formula & symmetry & case & functional & surface energy [J/m2] \\
\hline
Hf$_2$NbSn & Cmcm & (001)-oriented surface & ML-r²SCAN & 1.83 \\